compound  symmetry  functional  result
Sr₄Mn₃Ir₂O₄  P1̄, #2  ML-r²SCAN  formation energy -1.76 eV per atom
Ga₂TiSe₅  C2/m, #12  ML-r²SCAN  predicted energy band gap 0.36 eV